Task: estimate the ML-r2SCAN result for Zn2W3Ta (P4/mmm, No. 123).
Answer: ε1 at 633 nm 4.1

Q: What does ML-r2SCAN give for Au2Pd5Ca5Ba2 (Fm-3m, No. 225)?
A: The ε1 at 633 nm is -4.9.

Q: What does ML-r2SCAN give for Al7Ce2Ge (P-4m2, No. 115)?
A: The ε1 at 633 nm is -3.9.

Task: estimate the ML-r2SCAN result for Pd8La2P (Amm2, No. 38).
Answer: ε1 at 633 nm -2.1

Q: What does ML-r2SCAN give for Ca2Sc5Ag2Ir (P21/m)?
A: The ε1 at 633 nm is -3.6.

Task: estimate the ML-r2SCAN result for Ga5Rh2Ag (Immm, No. 71).
Answer: ε1 at 633 nm -2.6

Task: estimate the ML-r2SCAN+rVV10 result for TaLa3Te8 (R-3m, No. 166).
Answer: ε1 at 633 nm 6.1

Task: estimate the ML-r2SCAN result for LaYMg3In3 (Pmmn).
Answer: ε1 at 633 nm -3.7

Q: What does ML-r2SCAN give for Hf5ScN6 (C2/m, No. 12)?
A: The ε1 at 633 nm is -13.6.

Task: estimate the ML-r2SCAN result for Ga4Mg3Sb2 (C2/m, No. 12).
Answer: ε1 at 633 nm 5.3

Task: estimate the ML-r2SCAN result for Ga4ZnFe (P2/c, No. 13).
Answer: ε1 at 633 nm 7.1

Q: What does ML-r2SCAN give for Pb3AgSc5 (P63/mcm, No. 193)?
A: The ε1 at 633 nm is 3.1.

Q: What does ML-r2SCAN+rVV10 give for Au3Pd3Sr (P63/m, No. 176)?
A: The ε1 at 633 nm is -3.3.

Task: estimate the ML-r2SCAN result for Ga4Ag3RhSr2 (P-4m2, No. 115).
Answer: ε1 at 633 nm -13.4

Task: estimate the ML-r2SCAN+rVV10 result for Bi2AuSr (Cmcm, No. 63).
Answer: ε1 at 633 nm 1.2

Task: estimate the ML-r2SCAN result for HfNa2PtFe (P4/mmm).
Answer: ε1 at 633 nm 0.9